Machine-learning estimates for possibly hypothetical materials (not simulated directly)

We ran ML-DFT (r2SCAN) on K3H2F (P-3m1) and found that its mean electron effective mass is 0.6 electron masses. When C8H12ClNO6 (P-1) is calculated with ML-r²SCAN+rVV10, the mean electron effective mass is 7 electron masses. When MoIn6Cd2O12F4 (I2_12_12_1) is calculated with ML-r²SCAN+rVV10, the mean electron effective mass is 0.4 electron masses. We ran ML-DFT (r2SCAN) on Cr3TlMg2S8 (R-3m) and found that its mean electron effective mass is 0.7 electron masses. When Lu3Gd5O12 (I2_12_12_1) is calculated with ML-DFT (r2SCAN), the mean electron effective mass is 0.6 electron masses. We ran ML-r²SCAN+rVV10 on GaSe2 (Pnnm) and found that its mean electron effective mass is 0.4 electron masses. When NiNa2GeF6 (Fm-3m) is calculated with ML-r²SCAN+U, the mean electron effective mass is 4 electron masses. When C14H11NO4 (C2/c) is calculated with ML-r²SCAN+rVV10, the mean electron effective mass is 7 electron masses. When Mo2PaAcO8 (I-4) is calculated with ML-r²SCAN+U, the mean electron effective mass is 7 electron masses. We ran ML-DFT (r2SCAN) on Ba(OH)Br (Pnma) and found that its mean electron effective mass is 0.4 electron masses. We ran ML-HSE06 with spin-orbit coupling where it matters on SnSrSe2 (R-3m) and found that its mean electron effective mass is 0.25 electron masses. When PbLa2BaO6 (P2_1) is calculated with ML-DFT (r2SCAN), the mean electron effective mass is 0.8 electron masses.